Estimated by a model fitted to DFT

When Ru₂Si(010)/body-centered cubic W(110) is calculated with ML-estimated r2SCAN+rVV10, the ideal work of separation (W_sep) is 5.48 J m-2.
We ran ML-estimated r2SCAN+rVV10 on I4/mmm TiAl3(112) on P63/mmc Ti2GaN(0001) and found that its ideal work of separation (W_sep) is 4.1 J m-2.
We ran ML-estimated r2SCAN+rVV10 on Tl(0001) on a Nb₂O₅(111) substrate (remark: this method failed a lab check: a work of adhesion's change between two substrates) and found that its separation work is 0.51 J m-2.
When LaRh₂(110)/zinc-blende BN(110) is calculated with ML-estimated r2SCAN+rVV10 (remark: this method failed a lab check: work of separation), the ideal work of separation (W_sep) is 1.84 J m-2.
We ran ML-estimated r2SCAN+rVV10 on Mo₃Al₂C(110)/FeCo(110) and found that its ideal work of separation (W_sep) is 3.87 J m-2.
When Cu₂HgSiTe₄(001)/AgInS₂(101) is calculated with ML-estimated r2SCAN+rVV10, the ideal work of separation (W_sep) is 0.49 J m-2.
We ran ML-estimated r2SCAN+rVV10 on TiAl₃(001)/HfMo₂(110) and found that its ideal work of separation (W_sep) is 4.01 J m-2.
When Ag₃AsSe₃(112̄0)/tetragonal GeO₂(100) is calculated with ML-estimated r2SCAN+rVV10, the ideal work of separation (W_sep) is 0.28 J m-2.
We ran ML-estimated r2SCAN+rVV10 on HfIr₃(100)/TbMg(110) and found that its ideal work of separation (W_sep) is 4.26 J m-2.
We ran ML-estimated r2SCAN+rVV10 on ZrH₂(101)/PrB₆(111) and found that its ideal work of separation (W_sep) is 2.05 J m-2.
We ran ML-estimated r2SCAN+rVV10 on AgScSe₂(0001)/rhombohedral InSe(0001) and found that its ideal work of separation (W_sep) is 0.56 J m-2.
We ran ML-estimated r2SCAN+rVV10 on R-3m Ca2AsI(10-14) on Cmce Ba2PdF6(100) and found that its ideal work of separation (W_sep) is 1.25 J m-2.
We ran ML-estimated r2SCAN+rVV10 on TiN(100)/Ti₆Ge₅(110) and found that its ideal work of separation (W_sep) is 1.81 J m-2.
When CoAl(110)/Sr₂ZnN₂(001) is calculated with ML-estimated r2SCAN+rVV10 (remark: this method failed a lab check: work of separation), the ideal work of separation (W_sep) is 0.93 J m-2.
When Dy(101̄0)/A15 W(100) is calculated with ML-estimated r2SCAN+rVV10, the ideal work of separation (W_sep) is 3.88 J m-2.
When Sr(0001)/TaON(100) is calculated with ML-estimated r2SCAN+rVV10 (remark: this method failed a lab check: work of separation), the ideal work of separation (W_sep) is 1.81 J m-2.